Surrogate-model predictions for real and hypothetical materials:

- LiScPb in F-43m, cubic, neutral Pb vacancy defect, Pb-rich: ML-r2SCAN defect formation energy 3.44 eV